Estimates from a network trained on simulations for known or invented materials (not first-principles results).

[ML-HSE06 with spin–orbit coupling] Cd0.5Mg0.5S0.6875Te0.3125/In0.5Al0.1875Ga0.3125As (substrate: GaSb(001)) (remark: this method failed a lab check): hole barrier from the first layer into the second = -0.8 eV
[ML-r²SCAN with HSE06 band edges] MgCO3 (R-3c, no. 167), F_O center (remark: further charges may be stable): transition level above valence band (+1/0) = 4.1 eV
[ML-r²SCAN+rVV10 with HSE06 band edges] LiO(0001) covered by GaO2H(100), lattice match 2: valence offset (film less substrate) = -4.0 eV
[ML-HSE06] Rb15Ca7Cd7Ag2Cl45 (C2/c): estimated band gap = 4.3 eV
[ML-HSE06] Mo4Na3Cs5O16 (P1, no. 1), Na_i center (remark: further charges may be stable): transition level above valence band (+1/0) = 4.8 eV
[ML-r2SCAN] Sn3PdCr4 (I4/mmm, no. 139): energy of formation = 0.0 eV/atom
[ML-r²SCAN+rVV10] MgSe (P6_3mc, no. 186): mean electron mass = 0.22 m_e
[ML-r2SCAN] ScAs/SiGe(110): interface energy = 1.0 J/m²
[an ML model of the study of a defect (r²SCAN, against HSE06's band edges)] Sn3GeO8 (Immm, no. 71), Sb_Sn center (remark: further charges may be stable): defect's formation energy in mid-gap, under the growth that favours it = -1.5 eV
[ML-r2SCAN] Pt3Fe2Mn (P4/mmm, no. 123): plasma frequency = 5.0 eV
[ML-r²SCAN+rVV10 with HSE06 band edges] monolayer GeSe on Ag(110) (remark: this method failed a lab check): electron barrier = 0.7 eV
[ML-r2SCAN] Lu2Er6B2S13 (P2_1/m, no. 11): bulk modulus = 77 GPa
[ML-r²SCAN with HSE06 band edges] RuNbSb (F-43m, no. 216), F_Sb center (remark: further charges may be stable): transition level above valence band (0/-1) = 0.7 eV
[ML-r2SCAN] (101)-oriented Pt4La surface (I4/m, no. 87): surface energy = 1.4 J/m2
[ML-r²SCAN and r²SCAN+rVV10] Bi2Se2S (R3m, no. 160): static permittivity = 61
[ML-r²SCAN, quasi-harmonic to first order] Fe4Ti2GeSb (P4/mmm, no. 123): mean linear thermal expansion at 300 K by r2SCAN = 11 10⁻⁶/K